Rough figures, taken from calculations and perturbed at random

## baddeleyite-type hafnium(IV) oxide, interstitial lithium complexed with lanthanum substituting for hafnium (Li_i–La_Hf)
approximate HSE06 results
remark: some electrons of La_Hf–Li_i(-2) may be the host's own; some electrons of Li_i(-1) may be the host's own
complex binding energy (positive means attraction) for La_Hf⁻ + Li_i⁻ -> (La_Hf-Li_i)²⁻: 0.16 eV